Estimated by a model fitted to DFT

surrogate r2SCAN+rVV10 gives R32 Ni3S2(10-11) on Im-3m Ta(110) an interfacial work of separation of 3.7 J m-2.